{"formula": "(010)-oriented Ge3Ni3In2N2 surface", "sg": "Pmn2_1, no. 31", "xc": "ML-r2SCAN", "surface formation energy [J/m^2]": 0.87}
{"formula": "SrGd2O4(001)/WSe2(0001)", "xc": "ML-r²SCAN+rVV10 with HSE06 band edges", "remark": "4f levels left out", "valence band discontinuity ΔEv (positive if higher in SrGd2O4) [eV]": -1.21}
{"formula": "H25C28S6Br2N7", "sg": "P-1, no. 2", "xc": "ML-r²SCAN+rVV10", "estimated Eg [eV]": 1.47}
{"formula": "amorphous Ga-Al-Y-O (cation ratio Ga:Al:Y = 41:40:19)", "xc": "ML-r2SCAN", "remark": "a learned potential made the glass", "form. energy [eV/atom]": -2.88}
{"formula": "Sn(100) coating on TiO2-terminated BaTiO3(001) (cubic perovskite type)", "xc": "ML-r²SCAN+rVV10 with HSE06 band edges", "n-type barrier height [eV]": -0.04}
{"formula": "RaLu2Cu7Pt7F50", "sg": "C222_1, no. 20", "xc": "ML-HSE06", "electronic part of the relative permittivity (εel)": 2.67}
{"formula": "Sr6SiO8", "sg": "Fm-3m, no. 225", "xc": "ML-r2SCAN", "shear modulus [GPa]": 55}
{"formula": "crystalline TlNbN2/a-HfSiO4 interface, interfacial oxygen 4.5 nm⁻²", "xc": "ML-r2SCAN", "remark": "a learned potential made the glass", "ideal work of separation with unrelaxed surfaces [J/m^2]": 2.10}